Estimates from a network trained on simulations for materials that may not exist

When Ta4OsAu2 (I4/mmm) is calculated with ML-r²SCAN, the bulk elastic modulus is 227 GPa.
We ran ML-r2SCAN+rVV10 on Sc2O2Te (P21/m) and found that its average electron effective mass is 1.34 m_0.
When Na4WO5 (C2/m) is calculated with ML-r2SCAN+U, the formation energy is -2.16 eV/atom.
When Li on Zn's site in Zn5Se4S (R3m) is calculated with ML-HSE06 (remark: further charges may be stable), the (1+/0) defect level above the top of the valence band is 0.01 eV.